Estimates, from a fitted model

For each compound: ML-estimated thermal conductivity [W/(m K)]; ML-estimated atomic volume [Å³/atom]; ML-estimated enthalpy of formation [eV/atom]
Cs5In1.5Al1.5Se7 | 0.478, 36.8, -1.3
CsAlSe2 | 1.04, 33.7, -1.4
Hf0.4Ta0.6B | 54, 11.70, -0.9
Zr0.61Ti0.39NiSb | 5.4, 17.79, -0.69
Cu3GeSe3 | 0.79, 19.70, -0.27
NaNbP | 9.9, 18.96, -0.69
orthorhombic As0.78P0.22 [Cmce, orthorhombic] | 6.9, 21.9, 0.00
RbPb2I5 | 0.334, 40.7, -0.9